These calculated values have been blurred a little, so none is exact.

We report the approximate r²SCAN migration barrier height along [0 0 1] for migration of the W interstitial in ordered ferroelectric HfZrO4 (Pc, net charge +6) (remark: r2SCAN's barrier changed by -1.08 eV from the smaller supercell to the larger, so it may not be converged in the cell's size; In r2SCAN a form with the displaced host atom further from the guest, or the host further rearranged, lies up to 0.8 eV below the lowest compact form; The r2SCAN search in 96 sites also met a path whose top is at only about 2.0 eV) as 3.1 eV.
Based on approximate r²SCAN, the E_mig for 3D diffusion for migration of the C interstitial in rhombohedral LiTaO3 (R3c, net charge +4) (remark: In r2SCAN a form with the displaced host atom further from the guest, or the host further rearranged, lies up to 0.2 eV below the lowest compact form) is estimated at about 1.29 eV.
We report the approximate r²SCAN E_mig for 3D diffusion for Au-vacancy-assisted migration of Au-site vanadium in fcc Au (Fm-3m) as 0.9 eV.
Result for H migration by the interstitial mechanism in GeO2 (P42/mnm, rutile, charge +1), approximate HSE level, migration barrier height along [0 0 1]: about 0.78 eV.
The approximate r²SCAN value of the energy barrier for migration within the (0 0 1) plane for migration of the Ge interstitial in 4H-SiC (P63mc, doubly positive) is 1.6 eV.
Entry for migration of the Br interstitial in garnet Y3Al5O12 (Ia-3d, singly negative) (remark: In r2SCAN a form with the displaced host atom further from the guest, or the host further rearranged, lies up to 0.9 eV below the lowest compact form): approximate r²SCAN E_mig for 3D diffusion = about 1.32 eV.
The approximate HSE value of the E_mig for 3D diffusion for migration of the Ca interstitial in bixbyite Sc2O3 (Ia-3, doubly positive) is about 2.42 eV.
Evaluating the migration barrier height along [0 0 1] for Sb migration by the interstitial mechanism in SnO2 (P42/mnm, rutile, charge +5) (remark: In r2SCAN a form with the displaced host atom further from the guest, or the host further rearranged, lies up to 0.4 eV below the lowest compact form) with approximate r²SCAN gives about 1.7 eV.
Approximate HSE predicts the E_mig for 3D diffusion for migration of the Ge interstitial in bixbyite Y2O3 (Ia-3, net charge 0) to be about 1.1 eV.
If you need the E_mig for 3D diffusion for migration of the Ta interstitial in bixbyite Y2O3 (Ia-3, doubly positive, unpaired electrons: 3) (remark: If the spin changes on the way, to 1 unpaired electrons, the barrier in r2SCAN could be as low as 2.12 eV; If the spin changes on the way, to 1 unpaired electrons, the barrier in HSE06 could be as low as 2.26 eV), approximate HSE gives about 2.39 eV.
